C6H3F3 in C2/c, no. 15 was studied in ML-r2SCAN and r2SCAN+rVV10, where its static dielectric constant equals 3.62.